Estimates for ideal, clean interfaces

compound, method, remark, result
TaB(010) (Cmcm) on top of SrSn(010) (Cmcm), ML-r2SCAN+rVV10, -, work of separation per unit area 1.76 J/m^2
YCo₅(101̄0) (P6/mmm) on top of CaPdF₆(011̄2) (R3̄), ML-r2SCAN+rVV10, this method failed a lab check: work of separation, work of separation per unit area 5.3 J/m^2
In₂Ge₂O₇(110) (C2/m) on top of GdTaO₄(010) (P2/c), ML-r2SCAN+rVV10, -, work of separation per unit area 2.23 J/m^2
WB(001) (I4₁/amd) on top of BaMg₂P₂(101̄1) (P3̄m1), ML-r2SCAN+rVV10, this method failed a lab check: work of separation, work of separation per unit area 1.03 J/m^2
Mo₂B(001) (I4/mcm) on top of AgBr(100) (Fm3̄m), ML-r2SCAN+rVV10, this method failed a lab check: work of separation, work of separation per unit area 1.83 J/m^2
Pt(100) (Fm3̄m) on top of YOF(0001) (R3̄m), ML-r2SCAN+rVV10, this method failed a lab check: work of separation, work of separation per unit area 0.46 J/m^2
Cu(001) on RuSi(110) (caesium chloride structure), ML-r2SCAN+rVV10, "this method has passed no lab check, and failed one on pairs that react", interface separation energy 3.18 J/m^2
B₁₃C₂(0001) (R3̄m) on top of InGaO₃(0001) (P6₃/mmc), ML-r2SCAN+rVV10, this method failed a lab check: work of separation, work of separation per unit area 3.18 J/m^2
ScAuSn(110) (F4̄3m) on top of BaTiO₃(110) (P4mm), ML-r2SCAN+rVV10, -, work of separation per unit area 1.62 J/m^2
CuAu(001) (P4/mmm) on top of KSnAs(101̄0) (P6₃mc), ML-r2SCAN+rVV10, this method failed a lab check: work of separation, work of separation per unit area 1.58 J/m^2
Ta₂Ni(110) (I4/mcm) on top of Bi(011̄2) (R3̄m), ML-r2SCAN+rVV10, -, work of separation per unit area 2.85 J/m^2
YGe₃(001) (Cmcm) on top of NaInSe₂(011̄2) (R3̄m), ML-r2SCAN+rVV10, this method failed a lab check: work of separation, work of separation per unit area 0.74 J/m^2
Fm-3m HfN(100) on P42/mnm NiF2(110), ML-r2SCAN+rVV10, this method failed a lab check: work of separation, work of separation per unit area 1.56 J/m^2
W(110) (Im3̄m) on top of YP(100) (Fm3̄m), ML-r2SCAN+rVV10, -, work of separation per unit area 2.64 J/m^2
TaSi₂(0001) (P6₄22) on top of YGa₂(0001) (P6/mmm), ML-r2SCAN+rVV10, -, work of separation per unit area 2.95 J/m^2
Sr₃Sn₂O₇(100) (Cmcm) on top of SrHBr(001) (P4/nmm), ML-r2SCAN+rVV10, -, work of separation per unit area 0.43 J/m^2